A fitted model's guesses for real and hypothetical materials (not simulated directly)

We ran ML-r2SCAN+D4 on PtAg₃SbTe₄ [P6₃/mmc] and found that its shear modulus μ is 17.1 GPa.
When Ag4AuO4 [I4/m] is calculated with ML-r2SCAN, the shear modulus μ is 15.6 GPa.
When Zn₃Pd₂Ti₃ [Immm] is calculated with ML-r2SCAN, the shear modulus μ is 50 GPa.
We ran ML-r2SCAN on Sc₄SiSe₂ [Cmcm] and found that its shear modulus μ is 43.6 GPa.
We ran ML-r2SCAN+rVV10 on CsAlMo6W6O38 [P312] and found that its shear modulus μ is 24.6 GPa.
We ran ML-r2SCAN on GaMoRhNiAc [P3̄] and found that its shear modulus μ is 36.0 GPa.
When Ni₁₂Zn₁₁Sc₃Ba₃C₃ [P4/nmm] is calculated with ML-r2SCAN, the shear modulus μ is 32.9 GPa.
We ran ML-r2SCAN on TiY₇N₈ [P4/mmm] and found that its shear modulus μ is 129 GPa.